{"formula": "Mg₄Au₃Sn", "sg": "No. 166", "xc": "ML-DFT-r2SCAN", "450 nm reflectance [%]": 84.2}
{"formula": "CeSi", "sg": "No. 63", "xc": "ML-DFT-r2SCAN", "ZPE [meV/atom]": 31.7}
{"formula": "BaYAgS₃", "sg": "No. 166", "case": "at 300 K", "xc": "ML-r2SCAN+rVV10", "lattice thermal diffusivity (D_lat) [mm²/s]": 0.95}
{"formula": "Tb₂PtMg", "sg": "No. 11", "xc": "ML-DFT-r2SCAN", "remark": "4f moments left out", "total magnetic moment per atom [μ_B/atom]": 0.001}